Values estimated by a neural network for real and hypothetical materials (not calculations):

ML-HSE06 + spin-orbit coupling predicts that the Al₀.₆₂₅Ga₀.₃₇₅As₀.₈₁₂₅Sb₀.₁₈₇₅/AlₓGa₁₋ₓAs (x = 0.0625) interface on GaAs(001) (remark: this method failed a lab check) has an electron barrier from the first layer into the second of -0.20 eV. ML-r2SCAN+rVV10 predicts that In in dilute solid solution in Sb (antimony) (space group C2/m, No. 12) has a heat of solution from its element of 0.07 eV. an ML model of the study of adsorption in HSE06 (starting from r2SCAN's structures) gives the (100) surface of Be6Al6SeO16 (space group P42nm) an adsorption energy of H by HSE06 of -0.67 eV. ML-DFT (r2SCAN) predicts that I-doped Ag at 600 K has a free energy of segregation to grain boundaries of -0.63 eV. ML-DFT (r2SCAN) gives Os-doped Ni at 900 K a free energy of segregation to grain boundaries of -0.15 eV. ML-HSE06 on a learned potential's paths predicts that K migration by the vacancy mechanism in KInP2O7 (space group P21/c) (charge: 2, path: the easiest) has a migration barrier of 0.86 eV. ML-r2SCAN with HSE06 band edges gives the InGaAs₂(110)/ScNi₂Ga interface (remark: this method failed a lab check) an electron barrier of -0.32 eV. ML-r2SCAN+rVV10 predicts that amorphous In83P17 oxide (remark: a learned potential made the glass) has a Young's modulus of 94 GPa. ML-DFT (r2SCAN) predicts that a CrB-type tantalum monoboride(1 1 1) slab has an adsorption energy of N by r2SCAN of -1.78 eV. ML-HSE06 + spin-orbit coupling gives Zn0.0625Mg0.9375S0.875Se0.125/GaAs on GaAs(110) (remark: this method failed a lab check) a hole barrier from the first layer into the second of -2.33 eV. ML-DFT (r2SCAN) predicts that TaRu on Ge(001) has an interface energy of 0.51 J/m². ML-hybrid DFT (HSE06) gives Pr2Al3SbPd4 (space group P1) (remark: 4f levels left out) a predicted band gap of 0.00 eV. ML-r2SCAN+rVV10 with HSE06 band edges gives tetragonal WO₃(001) grown on rhombohedral BaSiF₆(101̄0) a valence offset (film less substrate) of 1.55 eV. ML-r2SCANh predicts that Al1 As1 Se1 (space group Pnma, No. 62) has an energy of formation of -0.65 eV/atom. ML-r2SCAN+rVV10 gives Li3SnF7 (space group Imma) an energy of formation of -3.01 eV/atom. ML-DFT (r2SCAN) gives Hf1 N4 Sc4 Si1 (space group R3̄m, No. 166) a shear modulus of 130 GPa. ML-r2SCAN with HSE06 band edges gives Si on Ga's site in BaGa(BO3)F2 (space group P63/m) (remark: further charges may be stable) a transition level above valence band (+1/0) of 6.29 eV. ML-r2SCAN+U gives neutral Va_O in Co1 Ni3 O4 (space group Cmmm, No. 65) (in the oxygen-rich limit) a defect formation energy of 4.48 eV. ML-r2SCAN with HSE06 band edges gives Mn_Al in Al1 Sb3 Sr3 (space group R3̄m, No. 166) (remark: further charges may be stable) a transition level above valence band (0/-1) of 0.24 eV. ML-hybrid DFT (HSE06) predicts that Cs2FrVF6 (space group R-3m) has an electronic permittivity of 2.30. ML-DFT (r2SCAN) gives an Ir1 Nb1 Os1(1 0 0) slab (space group Pnma, No. 62) a surface energy of 2.68 J/m2. ML-DFT (r2SCAN) predicts that Au3 In3 Rh8 (space group C2/m, No. 12) has a plasma frequency of 3.15 eV. ML-r2SCAN with hybrid band edges gives amorphous Si1O1.45N0.36 on GaAs (remark: a learned potential made the glass; this method failed a lab check) an electron barrier of 3.52 eV.